| formula | symmetry | system | functional | remark | result |
|---|---|---|---|---|---|
| CaAgCl3 | R3c, no. 161 | - | ML-r2SCAN+rVV10 | - | effective mass of a hole (m*h) 5 m₀ |
| hafnium digermanide (HfGe2) | P6222, no. 180 | (0001) surface | ML-PBEsol | - | surface energy 1.8 J/m2 |
| Ni2PdRu2Au3 | I4/mmm, no. 139 | - | ML-HSE06 | - | predicted bandgap energy 0.0 eV |
| La3Rh2Zn3 | Cmcm, no. 63 | neutral zinc-site vacancy, Zn-rich | ML-r2SCAN | - | energy of formation 1.0 eV |
| Ho2Pb2O7 | C2/m, no. 12 | (0 1 0) surface | ML-r2SCAN | 4f levels left out | ionization energy 6.4 eV |
| cubic strontium titanate (100)/monoclinic AlGa3N4(010) [wurtzite (11-20)] stack | - | - | ML-r2SCAN+rVV10 with HSE06 band edges | - | VBO (film relative to the substrate) -1.0 eV |
| CaIrZnGe2 | I-4m2, no. 119 | - | ML-r2SCAN | - | bulk modulus B 102 GPa |
| K2Li2ThSe4 | C2/m, no. 12 | - | ML-r2SCAN+rVV10 | - | effective mass of a hole (m*h) 1.5 m₀ |
| LaRh2/cadmium telluride (001) | - | - | ML-r2SCAN with HSE06 band edges | this method failed a lab check | Schottky barrier Φn 0.0 eV |
| Ba24Ge5RuS36 | P-3 | - | ML-HSE06 | - | predicted bandgap energy 1.6 eV |
| 1L-WSe2 covered by amorphous Sc0.9Ti0.1O1.55 | - | - | ML-r2SCAN with hybrid band edges | a learned potential made the glass; this method failed a lab check | ΔEc (barrier for electrons) 1.7 eV |
| In2SiO4(CO3) | P-1, no. 2 | - | ML-r2SCAN | - | ε(0) 9 |